Crystal; Symmetry; Functional; Electron effective mass m* [m₀]
Si15H26C15N4Cl2O2; C2221; ML-r2SCAN+rVV10; 1.7
HfCu2Sr2S5; C2/m; ML-DFT (r2SCAN); 0.5
TiAl2Cl8; C2/c; ML-r2SCAN+U+rVV10; 32
CeCsAs2P2O12; C2/c; ML-r2SCAN+U; 16
NaTlHfF6; P-31c; ML-DFT (r2SCAN); 0.9
Sc2GaN3; Cc; ML-DFT (r2SCAN); 0.8
K2PoCr2O8; R-3m; ML-DFT (r2SCAN); 3
Np2ScBa3O9; Cm; ML-DFT (r2SCAN); 16
Zr3Pu6LaLi18N19; P21; ML-DFT (r2SCAN); 9
In3TlBa2Ge2S12; P-1; ML-r2SCAN+rVV10; 0.7
Mg2HgS3; P63/mcm; ML-DFT (r2SCAN); 0.3
Mn3Na6Se4S2O24; P1; ML-r2SCAN+U; 10